# Properties predicted by machine learning for known or invented materials (not first-principles results)

Formula  Symmetry  Theory  Isochoric specific heat at 298 K [J/(g K)]
GeSe  No. 19  ML-r2SCAN+rVV10  0.315
GaIn₇Sb₈  No. 216  ML-r2SCAN+rVV10  0.208
C₆H₄BO₂Br  No. 15  ML-r2SCAN+rVV10  0.718
SnBa₂Te₃F₂  No. 62  ML-r²SCAN  0.236
Lu2Co3Rh2  P-1  ML-r²SCAN  0.225
BaLi2SiSeS3  Cm  ML-r²SCAN  0.494
Cr₃AsRh₃O₁₄  No. 204  ML-r2SCAN+U  0.482
YAsLa  No. 11  ML-r2SCAN+rVV10  0.240
CaBa₂Sb₂  No. 164  ML-r2SCAN+rVV10  0.218
AgPt2O5  C2/c  ML-r2SCAN+rVV10  0.258
VNiO₃F  No. 2  ML-r²SCAN  0.639
MgCu₄O₃  No. 13  ML-r2SCAN+rVV10  0.500